1. LaGeTe3 (space group P21/c): ML-HSE estimated bandgap energy 1.41 eV
2. Na2BaBeI6 (space group Cmc21), (0 1 0) facet: ML-r²SCAN surface formation energy 0.11 J/m²
3. amorphous Zr0.76Zn0.24O1.76: ML-r2SCAN+rVV10 (remark: a learned potential made the glass) elastic modulus (E) 131 GPa
4. amorphous As25Ge19Te41Se15: ML-r2SCAN+rVV10 (remark: a learned potential made the glass) material density 5.06 g cm⁻³
5. amorphous B0.5Ca0.5O1.5Ho0.17 on 4H-SiC: ML-r2SCAN with hybrid band edges (remark: a learned potential made the glass; this method failed a lab check; 4f levels left out) conduction band offset (barrier for electrons) 0.81 eV
6. amorphous Ge55S26Si10Te9: ML-r2SCAN+rVV10 (remark: a learned potential made the glass) elastic modulus (E) 49.4 GPa
7. YCo3GeB (space group P6/mmm), (21-31) facet: ML-RPBE RPBE-calculated carbon adsorption energy ΔE_C* 1.64 eV
8. InAl2Sb3 (space group Cc), (0 1 0) facet, from the bulk band edges: ML-HSE IP 5.08 eV
9. InTaF6 (space group Pmma): ML-r²SCAN conduction-band effective mass 5.8 mₑ
10. amorphous Ge49As25Te26: ML-r2SCAN with HSE06's shift (remark: a learned potential made the glass; this method failed a lab check) estimated band gap energy by the Tauc method 0.36 eV
11. HoSCl (space group Pmmn), at 300 K: ML-r2SCAN+rVV10 isotope-pure lattice thermal conductivity (LTC) 5.1 W/m·K
12. HgGe2Nb2O6 (space group P4/mmm): ML-r2SCAN+U rigidity modulus 41.8 GPa
13. Li4CoFeS4 (space group P1): ML-HSE estimated bandgap energy 2.15 eV
14. amorphous V37Al32Sr31 oxynitride with 40% N: ML-r²SCAN (remark: a learned potential made the glass) energy of formation -2.28 eV atom⁻¹
15. Y2Hf8Al (space group P4/mmm): ML-r²SCAN ΔE_f 0.00 eV atom⁻¹
16. tetragonal Sr3SiO5 (110) with a hexagonal Hf (0001) overlayer: ML-r2SCAN+rVV10 with HSE06 band edges (remark: this method failed a lab check) electron barrier height 2.23 eV
17. Al0.625Ga0.375As/In0.375Al0.625As0.6875P0.3125 on GaAs(001): ML-HSE06 + SOC (remark: this method failed a lab check) conduction band offset (In0.375Al0.625As0.6875P0.3125 relative to Al0.625Ga0.375As) -0.12 eV
18. GaOs–amorphous HfO2 interface, with 4.5 O/nm² at the interface: ML-r²SCAN (remark: a learned potential made the glass; this method failed a lab check) Φ_m,eff 4.58 eV
19. In0.125Ga0.875P/In0.375Al0.0625Ga0.5625P on In0.4375Ga0.5625P(001): ML-HSE06 + SOC (remark: this method failed a lab check) conduction band offset (In0.375Al0.0625Ga0.5625P relative to In0.125Ga0.875P) 0.13 eV
20. MnRhPt6 (space group Fm-3m): ML-r²SCAN estimated bandgap energy 0.00 eV
21. barium monoxide (space group P63/mmc), F-for-O substitution (FO): ML-HSE (remark: further charges may be stable) trap level E_t − E_v (+/0) 3.82 eV
22. TlPbRhF6 (space group P-31c), temperature: 300: ML-r2SCAN+rVV10 average LTC at room temperature excluding isotope scattering, from r2SCAN Boltzmann transport calculations 0.69 W/m·K
23. P4/nmm SrHCl(001) on P42/mnm PbO2(100), fit 2: ML-r2SCAN+rVV10 (remark: this method failed a lab check) work of separation per unit area 0.45 J/m²
24. ML GaS/Ru (11-20) interface: ML-r2SCAN+rVV10 with HSE06 band edges (remark: this method failed a lab check) electron barrier height 0.93 eV